Neural-network predictions

With ML-r2SCAN, we obtain for SiPt3Ga2 in P4/mmm a Poisson's ratio ν of 0.38.
Calculations on YTaO2 in P63/mmc with ML-r2SCAN yield a Poisson's ratio ν of 0.26.
With ML-r2SCAN, we obtain for KAg3In2 in Cmcm a Poisson's ratio ν of 0.34.
Calculations on YHf2Zr3N6 in C2/m with ML-r2SCAN yield a Poisson's ratio ν of 0.23.